Estimates from a network trained on simulations for known or invented materials:

compound	space group	functional	ρ(300 K) [μΩ·cm]
Y2Al6Zn6Cu2Ru3	Cmmm	ML-r2SCAN	30.0
hexagonal Fe5As3	P63/mcm	ML-PBEsol	126